Estimates, from a fitted model

The ML-estimated band gap shown by Lu2Se3 is 2.17 eV.
Input parameters for Cs4Pb0.8Mn0.2Cl6: ML-estimated fundamental band gap = 4.01 electronvolts
AsPHg has an ML-estimated band gap that is 0.38 eV.
RT ML-estimated E_g of CdGeN2: 2.0 eV